Output of a DFT surrogate for materials that may not exist (not first-principles results)

With ML-r²SCAN, we obtain for tetragonal BaK2O7Sb2 (I4/mmm, tetragonal) (remark: without LO-TO splitting) an ω_max(Γ) of 728 cm⁻¹.